Machine-learning estimates, not calculations

monoclinic ZrO2 in P21/c, Al on Zr's site next to Cd on Zr's site by ML-estimated HSE06 => binding energy (attraction positive) for Al_Zr(-1) + Cd_Zr(-2) → Al_Zr–Cd_Zr(-3) -0.04 eV
rock-salt MgO, F on the O sublattice in the first coordination shell of the Cr interstitial by ML-HSE06 => charge-conserving binding energy for F_O(+1) + Cr_i(0) → F_O–Cr_i(+1) 0.41 eV
wurtzite BeO, vacancy of O next to interstitial N by ML-HSE06 => complex binding energy for total charge +2 2.14 eV
rutile TiO2 in P42/mnm, vacancy left by a missing Ti atom with an empty Ti lattice site as its nearest neighbour by ML-predicted HSE06 (remark: shallow levels aren't counted) => E(0/-4) − E_VBM 1.11 eV
zinc-blende BAs, vanadium diffusing interstitially, q = +2 by surrogate HSE06 => migration barrier 2.77 eV
In2O3 in Ia-3, Ge interstitial, q = 0, bixbyite by ML-r2SCAN => energy barrier for diffusion (excluding formation) 1.13 eV
bixbyite Y2O3, complex of selenium on the oxygen site and an extra, interstitial yttrium atom by ML-estimated HSE06 => binding energy for E_F pinned at mid-gap 0.43 eV
MoS2, mobile interstitial Ru [+1], bulk 2H by ML-predicted r2SCAN => migration energy 1.1 eV
monoclinic HfO2, Ta occupying one Hf site in the first coordination shell of the Ni_Hf substitutional defect by ML-estimated HSE06 (remark: shallow levels aren't counted) => ε(-2/-3) − E_V 5.35 eV
AlAs in F-43m, Br migration by the interstitial mechanism, zinc-blende, charge +1 by surrogate r2SCAN => migration barrier 1.34 eV
sinoite (Si2N2O), As on O's site next to a vacancy of O by ML-estimated HSE06 (remark: shallow levels aren't counted) => E(+2/+1) − E_VBM 1.17 eV
wurtzite ZnO, Ag on Zn's site next to C on O's site by ML-estimated HSE06 (remark: shallow levels aren't counted) => transition level above valence band (0/-1) 1.89 eV